Estimated by a model fitted to DFT

tetragonal ZnP$_2$(001) on a monoclinic ScNbO$_4$(110) substrate was studied in ML-predicted r²SCAN+rVV10, where its work of separation equals 0.63 J/m².
Within ML-predicted r²SCAN+rVV10, tetragonal CoPt(101) on a hexagonal InN(0001)A substrate (remark: this method failed a lab check: work of separation) is found to have a work of separation of 2.68 J/m².
Within ML-predicted r²SCAN+rVV10, cubic ZrOS(100) on a cubic AlP(111)A substrate is found to have a work of separation of 1.74 J/m².
β-YSF(10$\bar{1}$0) on a rhombohedral NaYS$_2$(10$\bar{1}$4) substrate was studied in ML-predicted r²SCAN+rVV10, where its work of separation equals 0.48 J/m².
Within ML-predicted r²SCAN+rVV10, CaCu5-type ThIr$_5$(10$\bar{1}$0) on an orthorhombic ZrSi(010) substrate is found to have a work of separation of 4.21 J/m².
Within ML-predicted r²SCAN+rVV10, tetragonal FePt(101) on a monoclinic Ba$_2$Bi$_2$O$_5$(100) substrate (remark: this method failed a lab check: work of separation) is found to have a work of separation of 1.43 J/m².
Within ML-predicted r²SCAN+rVV10, Fm-3m NdTe(100) on Pbca HfO2(010) (remark: this method failed a lab check: work of separation) is found to have a work of separation of 1.28 J/m².
Within ML-predicted r²SCAN+rVV10, orthorhombic P(010) on a perovskite LaRhO$_3$(001) substrate is found to have a work of separation of 1.27 J/m².
P-6m2 NbN(10-12) on Cmcm BaZnOS(010) was studied in ML-predicted r²SCAN+rVV10 (remark: this method failed a lab check: work of separation), where its work of separation equals 1.34 J/m².
Within ML-predicted r²SCAN+rVV10, cubic GaAs(110) on a perovskite NdScO$_3$(100) substrate is found to have a work of separation of 1.35 J/m².
Within ML-predicted r²SCAN+rVV10, cubic Fe(110) on a cubic Rb$_2$PbCl$_6$(111) substrate (remark: this method failed a lab check: work of separation) is found to have a work of separation of 1.9 J/m².
Within ML-predicted r²SCAN+rVV10, hexagonal Sm(0001) on a cubic NbC(100) substrate is found to have a work of separation of 2.65 J/m².
Within ML-predicted r²SCAN+rVV10, tetragonal Ba$_2$Nb$_5$O$_9$(001) on a cubic C(110) substrate (remark: this method failed a lab check: work of separation) is found to have a work of separation of 2.75 J/m².
cubic ZrN(100) on a β-BeO$_2$H$_2$(001) substrate was studied in ML-predicted r²SCAN+rVV10 (remark: this method failed a lab check: work of separation), where its work of separation equals 1.07 J/m².
Within ML-predicted r²SCAN+rVV10, Zn(0001) on Zr-ended Zr2SnC(0001) (211 MAX structure) (remark: this method has passed no lab check, and failed one on pairs that react) is found to have a work of separation of 3.04 J/m².
Within ML-predicted r²SCAN+rVV10, hexagonal Pt$_2$B(0001) on a tetragonal CoGa$_3$(111) substrate is found to have a work of separation of 3.28 J/m².
bcc Ta(110) on a cubic Ge(100) substrate was studied in ML-predicted r²SCAN+rVV10 (remark: this method failed a lab check: work of separation), where its work of separation equals 3.02 J/m².
Within ML-predicted r²SCAN+rVV10, cubic ZrIr$_3$(100) on a cubic AgBr(110) substrate (remark: this method failed a lab check: work of separation) is found to have a work of separation of 1.92 J/m².
Within ML-predicted r²SCAN+rVV10, α-Pa(101) on a cubic BP(111)B substrate (remark: this method failed a lab check: work of separation) is found to have a work of separation of 3.49 J/m².
hexagonal Be(0001) on a rhombohedral GeTe(11$\bar{2}$0) substrate was studied in ML-predicted r²SCAN+rVV10 (remark: this method failed a lab check: work of separation), where its work of separation equals 0.83 J/m².
Within ML-predicted r²SCAN+rVV10, B2 TbMg(110) on an orthorhombic Nb$_2$C(100) substrate is found to have a work of separation of 2.86 J/m².
monoclinic HfTe$_3$(001) on an orthorhombic TiSi(001) substrate was studied in ML-predicted r²SCAN+rVV10, where its work of separation equals 0.98 J/m².
Within ML-predicted r²SCAN+rVV10, CaCu5-type YCo$_5$(10$\bar{1}$0) on a tetragonal MoO$_2$(001) substrate is found to have a work of separation of 2.67 J/m².
Within ML-predicted r²SCAN+rVV10, an AgMg(110)/TiO2-terminated cubic perovskite-type SrTiO$_3$(001) stack (remark: this method failed a lab check: a work of adhesion's change between two substrates) is found to have a work of separation of 1.29 J/m².
Within ML-predicted r²SCAN+rVV10, cubic FeCo(110) on an AlB2-type ThNi$_2$(0001) substrate is found to have a work of separation of 4.11 J/m².
Fm-3m NiSi2(111) on R-3m NaHoS2(0001) was studied in ML-predicted r²SCAN+rVV10 (remark: this method failed a lab check: work of separation), where its work of separation equals 0.4 J/m².
tetragonal Ba$_2$ZrO$_4$(110) on a perovskite YScO$_3$(110) substrate was studied in ML-predicted r²SCAN+rVV10, where its work of separation equals 1.54 J/m².
cubic HfN(100) on a cubic NaCl(100) substrate was studied in ML-predicted r²SCAN+rVV10 (remark: this method failed a lab check: work of separation), where its work of separation equals 0.43 J/m².
a Ce(111)/FeB-type TiSi(001) stack was studied in ML-predicted r²SCAN+rVV10 (remark: this method has passed no lab check, and failed one on pairs that react), where its work of separation equals 2.69 J/m².
Fm-3m Au(111) on P63/mcm Hf5Al3N(0001) was studied in ML-predicted r²SCAN+rVV10, where its work of separation equals 3.68 J/m².
Within ML-predicted r²SCAN+rVV10, cubic LaCd(100) on a rutile IrO$_2$(110) substrate is found to have a work of separation of 4.9 J/m².
F-43m GaAs(100) on Pa-3 PtP2(100) was studied in ML-predicted r²SCAN+rVV10, where its work of separation equals 1.88 J/m².